F-43m ScNiBi(110) on Cm ScAl3N4(010) [wurtzite (11-20)] was studied in ML-r2SCAN+rVV10 with HSE06 band edges, where its barrier height for holes going from ScNiBi to ScAl₃N₄ equals 2.99 eV.